# A fitted model's guesses (not simulated directly)

Crystal; Space group; Case; Theory; Remark; Result
1L ZrSe₃ in contact with Cd(0001); -; -; ML-r2SCAN+rVV10; -; unrelaxed work of adhesion 0.8 J/m^2
Mg₂In₄Se₃S₅; Cm, monoclinic; -; ML-r2SCAN+rVV10; -; elastic shear modulus 20 GPa
scandium tantalate; I4₁/a, tetragonal; (001) surface, from the bulk band edges; ML-HSE06; -; ionisation energy 8.9 eV
glassy In₀.₇₇Ge₀.₂₃; -; -; ML-r2SCAN+rVV10; a learned potential made the glass; elastic modulus (E) 42 GPa
NiCo; P4/mmm, tetragonal; -; ML-r2SCAN; -; plasma frequency 7.4 eV
magnesium oxide; -; substitutional Fe on the Mg site (FeMg); ML-HSE06; further charges may be stable; E(+1/0) - E_VBM 3.1 eV
film of PbI₂(0001) [P6₃mc] on CaMg₂As₂(101̄1) [P3̄m1]; -; -; ML-r2SCAN+rVV10 with HSE06 band edges; -; valence band step from CaMg₂As₂ to PbI₂ -2.6 eV
CaTi4Nb2N3; P3m1; (01-13) surface; ML-r2SCAN; -; surface energy 1.7 J/m^2
SrGe(BO₃)₂; R3̄, rhombohedral; -; ML-r2SCAN+rVV10; -; formation enthalpy -2.7 eV/atom
CePdIn4; Cmcm; -; ML-r2SCAN; -; elastic shear modulus 32 GPa
Y₀.₇₂Zr₀.₂₁Si₀.₀₇O₁.₆₄ glass; -; -; ML-r2SCAN with HSE06's shift; "a learned potential made the glass; this method failed a lab check"; predicted band gap energy by the Tauc method 5.4 eV
fcc gallium; -; dilute Al dopant; ML-r2SCAN; -; solution energy relative to the elemental solute 0.2 eV
RuAl(110)/α-cristobalite-structured SiO₂(101) interface; -; -; ML-r2SCAN+rVV10 with HSE06 band edges; -; n-type Schottky barrier 3.7 eV
NbAl₇MoAu₅; Pm, monoclinic; (102̄) surface; ML-r2SCAN; -; adsorption energy of CO calculated with the r²SCAN functional -1.8 eV
Sr₀.₅Ca₀.₅SnO₃/Ba₀.₅Pb₀.₅HfO₃ heterojunction on a (001) KTaO₃ substrate; -; -; an ML model of a dielectric-dependent hybrid+SOC; this method failed a lab check; valence band step from Ba₀.₅Pb₀.₅HfO₃ to Sr₀.₅Ca₀.₅SnO₃ -1.2 eV
Cs₂LiSnBr₅; Cmc2₁, orthorhombic; (110) surface; ML-r2SCAN+rVV10; -; surface energy 0.2 J/m^2